Within ML-r²SCAN + SOC, BiGeF5 [C2/c] is found to have a spin-splitting coefficient α_VB of 0.000 eV Å.
Within ML-r²SCAN + SOC, Cs3LuSb2S6 [P-3m1] is found to have a spin-splitting coefficient α_VB of 0.000 eV Å.
tetragonal Li6WN4 [P42/nmc, #137] was studied in ML-r²SCAN + SOC, where its spin-splitting coefficient α_VB equals 0.000 eV Å.
Within ML-r²SCAN + SOC, monoclinic ordered AgTe0.5Se1.5 [Cc, #9] is found to have a spin-splitting coefficient α_VB of 0.300 eV Å.
Within ML-r²SCAN + SOC, monoclinic Co2ZnO2F2 [C2/m, #12] is found to have a spin-splitting coefficient α_VB of 0.000 eV Å.
Within ML-r²SCAN + SOC, hexagonal Sr5(PO4)3Cl [P63/m, #176] is found to have a spin-splitting coefficient α_VB of 0.000 eV Å.
triclinic Ag(C2H6N2O)(CN) [P-1, #2] was studied in ML-r²SCAN + SOC, where its spin-splitting coefficient α_VB equals 0.000 eV Å.
Within ML-r²SCAN + SOC, triclinic ordered Dy3Zn1.5Cd0.5NO5 [P-1, #2] is found to have a spin-splitting coefficient α_VB of 0.000 eV Å.
Within ML-r²SCAN + SOC, rhombohedral Ba8RhP3Cl4 [R-3m, #166] is found to have a spin-splitting coefficient α_VB of 0.000 eV Å.
Within ML-r²SCAN + SOC, triclinic C28H40ZnO2P2 [P-1, #2] is found to have a spin-splitting coefficient α_VB of 0.000 eV Å.
Within ML-r²SCAN + SOC, Cs2Pb2As2Se [C2/m] is found to have a spin-splitting coefficient α_VB of 0.000 eV Å.
KTaTeO6 [P-31c] was studied in ML-r²SCAN + SOC, where its spin-splitting coefficient α_VB equals 0.000 eV Å.